ML-r²SCAN predicts that Ca2TiZrO6 (calcium titanium zirconium oxide) [#14] (absolute temperature 300 K) has a phononic thermal diffusivity of 1.57 mm²/s.
ML-r²SCAN gives Sn3Mg3Sr13CN16 [#12] (absolute temperature 300 K) a phononic thermal diffusivity of 0.76 mm²/s.
ML-r²SCAN predicts that Ca6YRhB6O18 [#148] (absolute temperature 300 K) has a phononic thermal diffusivity of 0.90 mm²/s.
ML-r²SCAN predicts that InTaNaSb3S8 [#115] (absolute temperature 300 K) has a phononic thermal diffusivity of 0.56 mm²/s.
ML-r²SCAN predicts that AgAsWO6 [Pnma] (at 300 K) has a phononic thermal diffusivity of 0.89 mm²/s.
ML-r²SCAN+U gives Ba3Y2O6 (barium yttrium oxide) [#139] (absolute temperature 300 K) a phononic thermal diffusivity of 1.02 mm²/s.
ML-r²SCAN+rVV10 gives AlPSeS3 [#1] (absolute temperature 300 K) a phononic thermal diffusivity of 4.2 mm²/s.
ML-r²SCAN gives InAg2BS4 [#82] (absolute temperature 300 K) a phononic thermal diffusivity of 0.384 mm²/s.